According to ML-r2SCAN and HSE06, Gd2Si2O7 (space group P1, #1) has a highest polar longitudinal frequency of 1106 cm-1.

At the ML-r2SCAN level, TcLi2F6 (space group P42/mnm, #136) shows a highest polar longitudinal frequency of 668 cm-1.

At the ML-r2SCAN+U and HSE06 level, W2CoYO8 (space group P-1, #2) shows a highest polar longitudinal frequency of 894 cm-1.

According to ML-r2SCAN+U and HSE06, ScMnCrF6 (space group C2) has a highest polar longitudinal frequency of 588 cm-1.

At the ML-r2SCAN and r2SCAN+rVV10 level, HfNS (space group P-3m1, #164) shows a highest polar longitudinal frequency of 802 cm-1.

At the ML-r2SCAN and r2SCAN+rVV10 level, Rb3PS3 (space group P213, #198) shows a highest polar longitudinal frequency of 482 cm-1.

At the ML-r2SCAN level, KSbF6 (space group R-3, #148) shows a highest polar longitudinal frequency of 683 cm-1.

At the ML-r2SCAN+U and HSE06 level, CoKF3 (space group Pm-3m, #221) shows a highest polar longitudinal frequency of 523 cm-1.